# Machine-learning estimates for possibly hypothetical materials (not simulated directly)

According to ML-r2SCAN meta-GGA, La₃Si/amorphous Al₂O₃ (remark: a learned potential made the glass) has a work of adhesion W_ad for rigid separation of 3.0 J/m².

At the ML-r2SCAN meta-GGA level, V₃Ti/amorphous ZrO₂, interfacial oxygen 2 nm⁻² (remark: a learned potential made the glass) shows a work of adhesion W_ad for rigid separation of 4.1 J/m².

At the ML-r2SCAN meta-GGA level, Ni₃La/amorphous HfO₂, interfacial oxygen 2 nm⁻² (remark: a learned potential made the glass) shows a work of adhesion W_ad for rigid separation of 2.9 J/m².

At the ML-r2SCAN meta-GGA level, Ga₃Sr/amorphous HfSiO₄ (remark: a learned potential made the glass) shows a work of adhesion W_ad for rigid separation of 1.5 J/m².

At the ML-r2SCAN meta-GGA level, crystalline NbIr/amorphous ZrO₂ (remark: a learned potential made the glass) shows a work of adhesion W_ad for rigid separation of 4.0 J/m².

At the ML-r2SCAN meta-GGA level, Be3Ga on amorphous HfO2 (remark: a learned potential made the glass) shows a work of adhesion W_ad for rigid separation of 2.9 J/m².

According to ML-r2SCAN meta-GGA, PtTi/amorphous HfSiO₄, interfacial oxygen 4.5 nm⁻² (remark: a learned potential made the glass) has a work of adhesion W_ad for rigid separation of 2.3 J/m².

According to ML-r2SCAN meta-GGA, WZr3 on amorphous HfO2 (remark: a learned potential made the glass) has a work of adhesion W_ad for rigid separation of 3.5 J/m².

At the ML-r2SCAN meta-GGA level, crystalline CuN/amorphous Al₂O₃, interfacial oxygen 4.5 nm⁻² (remark: a learned potential made the glass) shows a work of adhesion W_ad for rigid separation of 2.2 J/m².

At the ML-r2SCAN meta-GGA level, crystalline NiN/amorphous Al₂O₃, interfacial oxygen 2 nm⁻² (remark: a learned potential made the glass) shows a work of adhesion W_ad for rigid separation of 1.9 J/m².

At the ML-r2SCAN meta-GGA level, CuNi/amorphous HfO₂, interfacial oxygen 4.5 nm⁻² (remark: a learned potential made the glass) shows a work of adhesion W_ad for rigid separation of 2.6 J/m².

According to ML-r2SCAN meta-GGA, CoCu/amorphous ZrO₂ (remark: a learned potential made the glass) has a work of adhesion W_ad for rigid separation of 1.3 J/m².

At the ML-r2SCAN meta-GGA level, crystalline PtPdN₂/amorphous ZrO₂ (remark: a learned potential made the glass) shows a work of adhesion W_ad for rigid separation of 1.7 J/m².

At the ML-r2SCAN meta-GGA level, largely disordered NiTi/amorphous HfO₂, interfacial oxygen 2 nm⁻² (remark: a learned potential made the glass) shows a work of adhesion W_ad for rigid separation of 4.0 J/m².

At the ML-r2SCAN meta-GGA level, Ti₃Ca/amorphous ZrO₂, interfacial oxygen 4.5 nm⁻² (remark: a learned potential made the glass) shows a work of adhesion W_ad for rigid separation of 3.8 J/m².

According to ML-r2SCAN meta-GGA, MoY/amorphous HfO₂ (remark: a learned potential made the glass) has a work of adhesion W_ad for rigid separation of 3.4 J/m².

At the ML-r2SCAN meta-GGA level, AgAl on amorphous SiO2 (remark: a learned potential made the glass) shows a work of adhesion W_ad for rigid separation of 0.4 J/m².

At the ML-r2SCAN meta-GGA level, Al₃Au/amorphous HfO₂, interfacial oxygen 4.5 nm⁻² (remark: a learned potential made the glass) shows a work of adhesion W_ad for rigid separation of 3.2 J/m².

At the ML-r2SCAN meta-GGA level, Sb3Sc on amorphous SiO2 (remark: a learned potential made the glass) shows a work of adhesion W_ad for rigid separation of 0.5 J/m².

At the ML-r2SCAN meta-GGA level, crystalline PtW/amorphous ZrO₂ (remark: a learned potential made the glass) shows a work of adhesion W_ad for rigid separation of 3.0 J/m².

According to ML-r2SCAN meta-GGA, AlBe/amorphous SiO₂ (remark: a learned potential made the glass) has a work of adhesion W_ad for rigid separation of 1.1 J/m².

At the ML-r2SCAN meta-GGA level, crystalline WN/amorphous ZrO₂, interfacial oxygen 4.5 nm⁻² (remark: a learned potential made the glass) shows a work of adhesion W_ad for rigid separation of 4.2 J/m².

According to ML-r2SCAN meta-GGA, SrZr/amorphous SiO₂ (remark: a learned potential made the glass) has a work of adhesion W_ad for rigid separation of 2.7 J/m².

At the ML-r2SCAN meta-GGA level, AuHf on amorphous HfSiO4 (remark: a learned potential made the glass) shows a work of adhesion W_ad for rigid separation of 2.1 J/m².

At the ML-r2SCAN meta-GGA level, crystalline Ti₃Cd/amorphous HfO₂, interfacial oxygen 7 nm⁻² (remark: a learned potential made the glass) shows a work of adhesion W_ad for rigid separation of 3.4 J/m².

According to ML-r2SCAN meta-GGA, Mo₃Au/amorphous ZrO₂ (remark: a learned potential made the glass) has a work of adhesion W_ad for rigid separation of 2.0 J/m².

According to ML-r2SCAN meta-GGA, crystalline Mo₃HfC₄/amorphous ZrO₂ (remark: a learned potential made the glass) has a work of adhesion W_ad for rigid separation of 1.8 J/m².

According to ML-r2SCAN meta-GGA, crystalline Hf3ScN4 on amorphous ZrO2 (remark: a learned potential made the glass) has a work of adhesion W_ad for rigid separation of 2.9 J/m².

At the ML-r2SCAN meta-GGA level, crystalline TiHfC2 on amorphous HfO2 (remark: a learned potential made the glass) shows a work of adhesion W_ad for rigid separation of 1.8 J/m².

At the ML-r2SCAN meta-GGA level, largely disordered RhTi/amorphous ZrO₂ (remark: a learned potential made the glass) shows a work of adhesion W_ad for rigid separation of 4.3 J/m².

According to ML-r2SCAN meta-GGA, crystalline Mo₃WC₄/amorphous SiO₂ (remark: a learned potential made the glass) has a work of adhesion W_ad for rigid separation of 0.5 J/m².

At the ML-r2SCAN meta-GGA level, Sc/amorphous ZrO₂ (remark: a learned potential made the glass) shows a work of adhesion W_ad for rigid separation of 5.2 J/m².